crystal & space group & case & method & remark & result \\
\hline
indium in hexagonal close-packed cobalt at 800 K & - & - & ML-DFT (r2SCAN) & - & segregation free energy at grain boundaries (ΔF$_{seg}$) -0.59 eV \\
Pnma LaYO3(100) on Fd-3m ZnAl2O4(110) & - & - & ML-r2SCAN+rVV10 with HSE06 band edges & - & ΔE$_{v}$ (film relative to the substrate) 0.10 eV \\
BeBaTe$_{2}$ & Cm, monoclinic & - & ML-r2SCAN+rVV10 & - & E$_{form}$ -1.17 eV per atom \\
Gd$_{3}$LuO$_{6}$ & R$\bar{3}$, rhombohedral & - & ML-DFT (r2SCAN) & - & electronic contribution to the dielectric constant from r2SCAN 3.96 \\
In$_{2}$O$_{3}$(100) [Ia$\bar{3}$]/BeSe(100) [F$\bar{4}$3m], coincidence cell 2 & - & - & ML-r2SCAN+rVV10 & this method failed a lab check & interface separation energy 2.20 J m-2 \\
amorphous Si82Ti18 oxide & - & - & ML-DFT (r2SCAN) & a learned potential made the glass & estimated band gap including tail states 3.85 eV \\
Mg$_{2}$Ge & Fm$\bar{3}$m, cubic & H$_\text{i}$ & ML-r2SCAN with HSE06 band edges & further charges may be stable & donor level (1+/0) above E$_{v}$ 0.36 eV \\
Sc$_{2}$ZnO$_{4}$ spinel & - & Cl$_\text{O}$ & ML-r2SCAN with HSE06 band edges & further charges may be stable & donor level (1+/0) above E$_{v}$ 4.81 eV \\
SrZn$_{2}$P$_{2}$(0001) [P$\bar{3}$m1] covered by Cu(100) [Fm$\bar{3}$m] & - & - & ML-r2SCAN+rVV10 with HSE06 band edges & this method failed a lab check & Φ$_{Bn}$ 0.65 eV \\
(110) InMg$_{2}$LiTe$_{4}$ surface & Pccn, orthorhombic & from the bulk band edges & ML-DFT (r2SCAN) & - & ionization potential 5.99 eV \\
ZnBa$_{2}$O$_{2}$Se & P4/mmm, tetragonal & at a temperature of 300 K & ML-DFT (r2SCAN) & - & κ$_{lat}$ without phonon-isotope scattering 2.94 W m⁻¹ K⁻¹ \\
Ir$_{4}$Ga$_{2}$InCa & P4mm, tetragonal & - & ML-DFT (r2SCAN) & - & estimated E$_{gap}$ 0.00 eV \\
CuTlUS$_{3}$ & P2$_{1}$/c, monoclinic & at a temperature of 300 K & ML-DFT (r2SCAN) & - & κ$_{lat}$ without phonon-isotope scattering 0.82 W m⁻¹ K⁻¹ \\
Hg$_{4}$Ti$_{4}$N & I4/mmm, tetragonal & - & ML-DFT (r2SCAN) & - & shear modulus G 38.7 GPa \\
K6BaMn6Se9S2 & C2/c & - & ML-r2SCAN and HSE06 & - & static relative permittivity 8.9 \\
NaSbS$_{2}$ & C2/c, monoclinic & Mg$_\text{Na}$, in the growth limit that most favours this defect & ML-r2SCAN with HSE06 band edges & further charges may be stable & defect formation energy at mid-gap 0.63 eV \\
Br impurity in Ni at T = 850 K & - & - & ML-DFT (r2SCAN) & - & segregation free energy at grain boundaries (ΔF$_{seg}$) -1.23 eV \\
Pd2CaIn & Fm-3m & (111) surface & ML-DFT (r2SCAN) & - & work function 2.61 eV \\
largely disordered TaMg/amorphous ZrO$_{2}$, interfacial oxygen 4.5 nm⁻² & - & - & ML-DFT (r2SCAN) & a learned potential made the glass & work of separation W$_{sep}$ without relaxation 3.68 J m-2 \\
(211) Au$_{2}$YTe$_{3}$ surface & P4/mmm, tetragonal & - & ML-DFT (r2SCAN) & - & work function 4.87 eV \\
V$_{2}$MgPbO$_{8}$ & C2/m, monoclinic & - & ML-r2SCAN+U & - & hole mass 2.38 m₀ \\
($\bar{1}$12) IrLuFr$_{2}$O$_{6}$ surface & P$\bar{1}$, triclinic & from the bulk band edges & ML-DFT (r2SCAN) & - & ionization potential 4.51 eV \\
ZnO & P63mc & Al on Zn's site & ML-hybrid DFT (HSE06) & further charges may be stable & donor level (1+/0) above E$_{v}$ 2.47 eV \\
WZrBaO$_{6}$ & P$\bar{3}$1c, trigonal & - & ML-DFT (r2SCAN) & - & E$_{form}$ -3.08 eV per atom \\
ordered Cd$_{0.5}$Zn$_{0.5}$Se & Pmn2$_{1}$, orthorhombic & V$_\text{Zn}$, in the growth limit that most favours this defect & ML-r2SCAN+rVV10 with HSE06 band edges & further charges may be stable & defect formation energy at mid-gap 1.22 eV \\
interface of Ba$_{0.5}$Sr$_{0.5}$Sn$_{0.25}$Ge$_{0.75}$O$_{3}$ with CaHf$_{x}$Ti$_{1-x}$O$_{3}$ (x = 0.5) grown on PrScO$_{3}$(001) & - & - & an ML model of a dielectric-dependent hybrid + spin-orbit coupling & this method failed a lab check & ΔE$_{c}$ (second layer relative to the first layer) 2.57 eV \\
CuHf$_{2}$Ge & P2$_{1}$/m, monoclinic & Cu_Ge–Ge_Cu double antisite, charge: 0 & ML-DFT (r2SCAN) & - & antisite pair formation energy (nearby sites) 0.40 eV \\
In$_{5}$La$_{3}$S$_{12}$ & P2$_{1}$/m, monoclinic & - & ML-DFT (r2SCAN) & - & electron band mass 0.79 m₀ \\
two-layer NbMoS$_{4}$ slab & - & - & ML-r2SCAN+rVV10 & this method failed a lab check & separation work 0.379 J m-2 \\
6H-SiC(0001)–HfN interface & - & - & ML-DFT (r2SCAN) & - & interfacial energy 0.68 J m-2 \\
Y4NiGa12 & Im-3m & - & ML-DFT (r2SCAN) & - & E$_{form}$ -0.61 eV per atom \\